Values estimated by a neural network for known or invented materials (not simulated directly).

[ML-r2SCAN+U] As2Cu2O7 in Cc, (001) surface: ionization energy = 7.75 eV